Within ML-r2SCAN+rVV10 with HSE06 band edges, tetragonal AlInP2(001) [zincblende (100)] covered by hexagonal Nb2GaC(0001) (remark: this method failed a lab check) is found to have a Schottky barrier to the conduction band of 1.0 eV. the zinc blende-type BN(110)–Sc(0001) interface was studied in ML-r2SCAN+rVV10 with HSE06 band edges, where its Schottky barrier to the conduction band equals 3.1 eV. Within ML-DFT-r2SCAN, a (21-31)-oriented GaTi11O12 surface [R32] is found to have a surface energy γ of 1.6 J m⁻². Within ML-DFT-r2SCAN, glassy In2O3-SnO2-WO3-Ga2O3 (molar ratio 28.9:52.6:15.8:2.6) (remark: a learned potential made the glass) is found to have a static k value of 16.